Surrogate-model predictions

A complex of antisite O on the N sublattice and W incorporated on the Si sublattice in Si2N2O (space group Cmc2_1) was studied in estimated HSE06, where its Eb ((O_N-W_Si)^0 from O_N^0 + W_Si^0, positive if bound) equals 1.8 eV.
Within surrogate HSE06, B on Hf's site next to Si on Hf's site in monoclinic HfO2 (space group P21/c) (remark: shallow levels aren't counted) is found to have a (2+/+) charge transition level above the VBM of 0.5 eV.
As on Ge's site next to interstitial Li in diamond-cubic Ge (space group Fd-3m) was studied in ML-predicted HSE06, where its Eb ((As_Ge-Li_i)^2+ from As_Ge^+ + Li_i^+, positive if bound) equals -0.33 eV.
A complex of the H interstitial and the Mn interstitial in Si was studied in ML-HSE06, where its Eb (Fermi level in the middle of the gap, positive if bound) equals 1.55 eV.
Se interstitial migration in rhombohedral LaAlO3 (q = +2) was studied in surrogate HSE06, where its migration barrier equals 1.63 eV.
Within ML-HSE06, a complex of As incorporated on the O sublattice and Ba incorporated on the Zr sublattice in baddeleyite (ZrO2) is found to have an Eb (neutral defects, positive if bound) of 3.36 eV.
Within ML-HSE06, a complex of In incorporated on the Mg sublattice and the F interstitial in MgO (magnesium oxide) is found to have an Eb ((In_Mg-F_i)^- from In_Mg^0 + F_i^-, positive if bound) of 0.3 eV.
Ag on Zn's site next to Ba on Zn's site in wurtzite ZnO (space group P63mc) was studied in estimated HSE06, where its Eb (neutral defects, positive if bound) equals 0.15 eV.
A complex of O incorporated on the As sublattice and P incorporated on the As sublattice in zinc-blende BAs was studied in estimated HSE06 (remark: shallow levels aren't counted), where its (+/0) charge transition level above the VBM equals 0.61 eV.
Within surrogate HSE06, N on C's site next to interstitial N in C (space group Fd-3m) is found to have an Eb ((N_C-N_i)^0 from N_C^+ + N_i^-, positive if bound) of 4.12 eV.
A complex of the C interstitial and the Co interstitial in ordered Hf0.5Zr0.5O2 (space group Pc) (an ordered alloy) was studied in estimated HSE06, where its Eb ((C_i-Co_i)^5+ from C_i^4+ + Co_i^+, positive if bound) equals -0.23 eV.
Ti interstitial migration in AlN (aluminum nitride) (q = +1) was studied in ML-estimated r²SCAN, where its migration barrier equals 2 eV.
Vacancy-assisted diffusion of substitutional S on Si sites in 4H-SiC (q = 0) was studied in ML-predicted r²SCAN, where its migration barrier equals 5.16 eV.
A complex of N incorporated on the O sublattice and Na incorporated on the La sublattice in A-type La2O3 was studied in ML-predicted HSE06, where its Eb ((N_O-Na_La)^5+ from N_O^5+ + Na_La^0, positive if bound) equals 2.32 eV.
Nb interstitial migration in cuprite Cu2O (q = +3) was studied in ML-estimated r²SCAN, where its migration barrier equals 0.91 eV.
Within ML-predicted HSE06, a complex of As incorporated on the O sublattice and Zn incorporated on the Ga sublattice in beta-Ga2O3 is found to have an Eb (Fermi level at the host's own trapped hole's level, positive if bound) of 3.12 eV.
Cl on O's site next to Re on Hf's site in HfSiO4 (space group I41/amd) was studied in ML-estimated HSE06 (remark: shallow levels aren't counted), where its (3-/5-) charge transition level above the VBM equals 6.92 eV.
Within estimated HSE06, a complex of La incorporated on the Al sublattice and the H interstitial in θ-Al2O3 (space group C2/m) is found to have an Eb ((La_Al-H_i)^2+ from La_Al^+ + H_i^+, positive if bound) of -0.09 eV.
Within ML-HSE06, a complex of C incorporated on the As sublattice and F incorporated on the As sublattice in GaAs (gallium arsenide) is found to have an Eb ((C_As-F_As)^- from C_As^- + F_As^0, positive if bound) of 0.22 eV.
A vacancy of As next to interstitial H in zinc-blende AlAs (space group F-43m) was studied in ML-predicted HSE06 (remark: shallow levels aren't counted), where its (2+/0) charge transition level above the VBM equals 0.83 eV.
A complex of K incorporated on the W sublattice and N incorporated on the Se sublattice in 2H-WSe2 was studied in estimated HSE06 (remark: shallow levels aren't counted), where its (2-/3-) charge transition level above the VBM equals 1.19 eV.
A complex of C incorporated on the Si sublattice and Sc incorporated on the Si sublattice in zinc-blende Si0.5Ge0.5 (an ordered alloy) was studied in ML-HSE06, where its Eb (Fermi level at the conduction band minimum, positive if bound) equals 0.24 eV.
Within estimated HSE06, a complex of Ti incorporated on the Mo sublattice and W incorporated on the Mo sublattice in molybdenite (MoS2) (space group P6_3/mmc) (remark: shallow levels aren't counted) is found to have a (-/2-) charge transition level above the VBM of 0.66 eV.
Within estimated HSE06, I on O's site next to interstitial H in alpha-quartz SiO2 (space group P3221) is found to have an Eb (Fermi level in the middle of the gap, positive if bound) of -0.02 eV.